Crystal  Method  Remark  Interfacial work of separation [J m⁻²]
P4/nmm BiOBr(001) on a F-43m InAs(100) substrate  ML-r2SCAN+rVV10  this method failed a lab check  0.3
R3m GeTe(11-20) on an I4/mmm Ba$_{3}$In$_{2}$O$_{6}$(001) substrate  ML-r2SCAN+rVV10  this method failed a lab check  0.6
P4$_{2}$/m PdS(101) on a F-43m BeSe(100) substrate  ML-r2SCAN+rVV10  this method failed a lab check  1.0
Fm-3m SrF2(110) on I41/a SrAu2O4(110)  ML-r2SCAN+rVV10  this method failed a lab check  1.0
P6$_{3}$/mmc WS$_{2}$(0001) on a Pnma YCuS$_{2}$(100) substrate  ML-r2SCAN+rVV10  this method failed a lab check  0.3
Fd-3m SrPd2(100) on Fm-3m RbF(100)  ML-r2SCAN+rVV10  this method failed a lab check  0.7
Pnma NiGe(011) on an I4/mcm TlInSe$_{2}$(100) substrate, coincidence cell 3  ML-r2SCAN+rVV10  this method failed a lab check  0.7
P6$_{3}$/mmc Cr$_{2}$AlC(0001) on an Im-3m Ta(110) substrate  ML-r2SCAN+rVV10  this method failed a lab check  5.5